According to ML-r²SCAN + SOC, monoclinic Ge₇H₃N₂O₆Rb [C2/c] has a r2SCAN gap with the coupling of 3.08 eV.
At the ML-r²SCAN + SOC level, orthorhombic LiGaP₄O₁₂ [Pbcn] shows a r2SCAN gap with the coupling of 6.15 eV.
At the ML-r²SCAN + SOC level, triclinic C₁₂H₃₀I₄Te₄ [P1̄] shows a r2SCAN gap with the coupling of 1.61 eV.
According to ML-r²SCAN + SOC, orthorhombic K₃Zn(NO₃)F₄ [Pnma] has a r2SCAN gap with the coupling of 3.84 eV.
At the ML-r²SCAN + SOC level, orthorhombic (BrOF₂)(AsF₆) [Pna2₁] shows a r2SCAN gap with the coupling of 3.56 eV.
According to ML-r²SCAN + SOC, cubic francium gallium fluoride (Fr₃GaF₆) [Fm3̄m] has a r2SCAN gap with the coupling of 6.21 eV.
According to ML-r²SCAN + SOC, BaAcAlO4 [C2] has a r2SCAN gap with the coupling of 4.43 eV.
According to ML-r²SCAN + SOC, SrAu2C2 [P-3m1] has a r2SCAN gap with the coupling of 0.27 eV.